{"compound": "Ag2ZnCoS3", "space_group": "No. 9", "method": "ML-HSE06 hybrid DFT", "estimated band gap [eV]": 2.01}
{"compound": "Ba4Pu2Pd2RuO14", "space_group": "No. 65", "method": "ML-HSE06 hybrid DFT", "estimated band gap [eV]": 1.03}
{"compound": "Fe2SbAs", "space_group": "No. 38", "method": "ML-HSE06 hybrid DFT", "estimated band gap [eV]": 0.00}
{"compound": "ScZn2Cu4Sn2Se13", "space_group": "No. 157", "method": "ML-GW (G₀W₀@HSE06)", "estimated band gap [eV]": 0.51}
{"compound": "RuGe17S36", "space_group": "No. 38", "method": "ML-HSE06+D3", "estimated band gap [eV]": 1.88}
{"compound": "La6Sb2TeS3", "space_group": "No. 12", "method": "ML-HSE06 hybrid DFT", "estimated band gap [eV]": 0.00}
{"compound": "CsYTl8Sn3Te9", "space_group": "No. 11", "method": "ML-HSE06 hybrid DFT", "estimated band gap [eV]": 0.82}
{"compound": "Sr5Ti7Nb4O18", "space_group": "No. 157", "method": "ML-HSE06 hybrid DFT", "estimated band gap [eV]": 0.55}
{"compound": "Fe4As5S13", "space_group": "No. 2", "method": "ML-HSE06 hybrid DFT", "estimated band gap [eV]": 1.10}
{"compound": "Al3Cu24Ni8Pd", "space_group": "I4mm", "method": "ML-HSE06 hybrid DFT", "estimated band gap [eV]": 0.00}
{"compound": "CsRbZnSn", "space_group": "P21/m", "method": "ML-HSE06 hybrid DFT", "estimated band gap [eV]": 0.79}
{"compound": "ScSbTe", "space_group": "No. 129", "method": "ML-HSE06 hybrid DFT", "estimated band gap [eV]": 0.00}